Al(111) on PbO(001) (litharge structure) / ML-r2SCAN+rVV10 with HSE06 band edges / Schottky barrier Φ_n 0.7 eV
monoclinic Sr6LiLaSn5Pd (P21, #4) / ML-DFT (r2SCAN) / hole eff. mass 0.9 m₀
In0.1875Al0.125Ga0.6875As0.9375P0.0625/Ga0.5In0.5P heterojunction, pseudomorphic on GaAs(001) / ML-HSE06 + SOC (remark: this method failed a lab check) / ΔE_c (In0.5Ga0.5P relative to In0.1875Al0.125Ga0.6875As0.9375P0.0625) 0.2 eV
tetragonal KCaSb (P4/nmm, #129) / ML-HSE06+D3 / estimated band gap 2.3 eV
monoclinic ScAuIn (0 0 1) (P21/m, #11) / ML-RPBE / E_ads of CO (RPBE) -0.8 eV
amorphous Y20Se43Si37 / ML-r2SCAN+rVV10 (remark: a learned potential made the glass) / dens. 4.0 g/cm3
ZrPt3 contact to ZnO(10-10) / ML-r2SCAN with HSE06 band edges (remark: this method failed a lab check) / Schottky barrier Φ_n -0.1 eV
rhombohedral AuScS2 (R-3m, #166) / ML-DFT (r2SCAN) / ion-clamped dielectric constant (r²SCAN) 7.1
Hf2Ge(112) [I4/mcm] contact on Si3N4(10-10) [P31c] / ML-r2SCAN+rVV10 with HSE06 band edges (remark: this method failed a lab check) / Schottky barrier Φ_n 3.6 eV
orthorhombic Ta3MoNi2 (Fmm2, #42) / ML-DFT (r2SCAN) / shear modulus μ 99 GPa
monoclinic K2ThBr4Cl2 (C2/m, #12) / ML-r2SCAN+rVV10 / hole eff. mass 2.1 m₀
monoclinic Ba2SiS8O28 (P21/c, #14) / ML-DFT (r2SCAN) / hole eff. mass 26 m₀
In0.125Ga0.875As0.1875Sb0.8125/Al0.625In0.375Sb heterojunction, pseudomorphic on In0.25Al0.75Sb(001) / ML-HSE06 + SOC (remark: this method failed a lab check) / ΔE_v (In0.125Ga0.875As0.1875Sb0.8125 relative to In0.375Al0.625Sb) 0.3 eV
orthorhombic PbEr2S4 (Pnma, #62), evaluated at temperature T = 300 K / ML-DFT (r2SCAN) / isotopically pure κ_ph 0.8 W/(m K)
monoclinic BaRaSr4Cd2O10 (C2/c, #15) / ML-r2SCAN+U and HSE06 / static relative permittivity 18
triclinic RbGd4Al2Br10F3 (P-1, #2) / ML-DFT (r2SCAN) / estimated band gap 1.0 eV
phosphorus in platinum at 850 K / ML-DFT (r2SCAN) / Gibbs free energy of grain boundary segregation -1.4 eV
tetragonal CaPd2AsP (I4mm, #107) / ML-DFT (r2SCAN) / shear modulus μ 42 GPa
amorphous Mo49Zr27Al12W12 / ML-DFT (r2SCAN) (remark: a learned potential made the glass; the modulus is about 15% above a fully relaxed glass's) / E-modulus 126 GPa
P42/mnm MgSb2O6(100) on I4/mcm KN3(001) / ML-r2SCAN+rVV10 with HSE06 band edges / ΔE_v (MgSb2O6 relative to KN3) -1.8 eV
Fe–Co–B glass (52 at.% Fe, 36 at.% Co and 12 at.% B) / ML-DFT (r2SCAN) (remark: a learned potential made the glass) / dens. 7.9 g/cm3
Pd(111) on SiC(10−10) (4H structure) / ML-r2SCAN+rVV10 with HSE06 band edges / Schottky barrier Φ_n 1.9 eV
monoclinic Sc2ON (1 3 -1) (C2/c, #15) / ML-DFT (r2SCAN) / work function Φ 1.8 eV
hexagonal Sc (P6/mmm, #191), single iron impurity atom / ML-DFT (r2SCAN) / enthalpy of solution from the pure element 0.7 eV
cubic Y3GaS4 (Fm-3m, #225) / ML-DFT (r2SCAN) / estimated band gap 0.0 eV
hexagonal BaSnO3 (11-26) (P63/mmc, #194) / ML-r2SCAN+rVV10 / ionisation energy 5.1 eV
TaN(110)/ML HfSe2 / ML-r2SCAN+rVV10 / ideal work of separation (unrelaxed) 1.6 J/m^2
amorphous Al43La31Hf26 oxynitride with 49% N / ML-DFT (r2SCAN) (remark: a learned potential made the glass) / static relative permittivity ε_r 19
Al in Ir at 400 K / ML-DFT (r2SCAN) / Gibbs free energy of grain boundary segregation -0.3 eV
a-Al2O3–Bi3Pt interface / ML-DFT (r2SCAN) (remark: a learned potential made the glass) / work of separation W_sep without relaxation 0.2 J/m^2
tetragonal MgHgZn2S4 (I-42m, #121), Ni_{i} defect / an ML model of the study of a defect (r2SCAN+rVV10, against HSE06's band edges) (remark: further charges may be stable) / formation energy of the defect with the Fermi level at mid-gap, under growth conditions that favour it 1.7 eV
rhombohedral Li2PtI6 (R-3, #148) / ML-r2SCAN+rVV10 / CBM effective mass 1.9 m₀